- PSc8S4 (space group I4/m): ML-r2SCAN+rVV10 formation enthalpy -1.52 eV atom⁻¹
- GdMnCrFe2Cl14 (space group Pmc2_1, No. 26): ML-HSE06 predicted band gap Eg 1.82 eV